Predictions of a model fitted to DFT for known or invented materials (not calculations):

Compound & Space group & Theory & Remark & Result \\
\hline
Ir$_{9}$Ni$_{3}$Zn$_{2}$Nb$_{2}$ & P4/mmm, No. 123 & ML-r²SCAN & - & plasma frequency 3.96 eV \\
ordered CuGa$_{0.5}$Al$_{0.5}$S$_{2}$ & I-4, No. 82 & ML-r²SCAN & - & shear modulus 38.6 GPa \\
PbLi$_{2}$GeTe$_{4}$ & P2$_{1}$/m, No. 11 & ML-HSE06 & - & predicted band gap 0.89 eV \\
Ga$_{12}$Sc$_{10}$Mg$_{2}$O$_{35}$ & P-1, No. 2 & ML-r2SCAN+rVV10 & - & predicted band gap 4.10 eV \\
PtPdBi$_{4}$Ag$_{2}$ & C2, No. 5 & ML-r²SCAN & - & formation energy -0.09 eV per atom \\
I4$_{1}$/amd Mg$_{2}$NF(001)/P2/c MgWO$_{4}$(110) interface & - & ML-r2SCAN+rVV10 & this method failed a lab check & work of separation 1.09 J/m² \\
Ti$_{3}$Sb/AlP(110) Schottky junction & - & ML-r2SCAN with HSE06 band edges & this method failed a lab check & electron barrier 0.52 eV \\
Al$_{x}$Ga$_{1-x}$N (x = 0.25)/In$_{0.3125}$Al$_{0.4375}$Ga$_{0.25}$N heterostructure on GaN(0001) & - & ML-HSE06 with spin–orbit coupling & this method failed a lab check & electron barrier from the first layer into the second -0.70 eV \\